Surrogate-model predictions for possibly hypothetical materials (not first-principles results)

Calculations on CrZrHf2P2 (space group Pnma) with ML-r2SCAN yield a minimum plasma frequency of 1.81 eV.
With ML-r2SCAN, we obtain for Sn4CrAlCa2Sr2 (space group C2) a minimum plasma frequency of 0.96 eV.
Calculations on GaNi12Co3 (space group P4/mmm) with ML-r2SCAN yield a minimum plasma frequency of 4.89 eV.
Calculations on Y8GeTe4S3 (space group R-3m) with ML-r2SCAN yield a minimum plasma frequency of 1.99 eV.
With ML-r2SCAN, we obtain for PtHf2Ge3 (space group P63/mmc) a minimum plasma frequency of 2.50 eV.
Calculations on Pt3TiY2Ge4 (space group P-4m2) with ML-r2SCAN yield a minimum plasma frequency of 1.23 eV.
With ML-r2SCAN, we obtain for Al2CuRu (space group P4/mmm) a minimum plasma frequency of 5.02 eV.
Calculations on VCu2Zr3 (space group C2/m) with ML-r2SCAN yield a minimum plasma frequency of 1.72 eV.
With ML-r2SCAN+rVV10, we obtain for Y6AsO2Se3 (space group C2/m) a minimum plasma frequency of 1.89 eV.
With ML-r2SCAN, we obtain for PdRh2Mo (space group Ama2) a minimum plasma frequency of 2.90 eV.
Calculations on SnLaNi2 (space group Pmm2) with ML-r2SCAN yield a minimum plasma frequency of 2.78 eV.
With ML-r2SCAN, we obtain for Nb2Ta4C3S3 (space group C2/c) a minimum plasma frequency of 2.85 eV.
Calculations on AlSn3Y2 (space group Cm) with ML-r2SCAN yield a minimum plasma frequency of 2.87 eV.
With ML-r2SCAN, we obtain for Pt3AgLa2 (space group Fmmm) a minimum plasma frequency of 2.96 eV.
With ML-r2SCAN, we obtain for HfTi2Ni3 (space group P4/mmm) a minimum plasma frequency of 3.09 eV.
With ML-r2SCAN, we obtain for CuFeHf (space group I4mm) a minimum plasma frequency of 3.06 eV.